# Predictions of a model fitted to DFT for possibly hypothetical materials (not simulated directly)

Cs₁₅BaAg₄Bi₆Sb in P2₁ / ML-r2SCAN with spin–orbit coupling / r²SCAN bandgap including SOC: 0.89 eV
SrSn(PO₄)₂ in C2/m / ML-r2SCAN with spin–orbit coupling / r²SCAN bandgap including SOC: 4.61 eV
Sr₂Zr₃O₈ in C2/m / ML-r2SCAN with spin–orbit coupling / r²SCAN bandgap including SOC: 4.56 eV
Rb₃La₃ZrS₈ in R3̄m / ML-r2SCAN with spin–orbit coupling / r²SCAN bandgap including SOC: 2.45 eV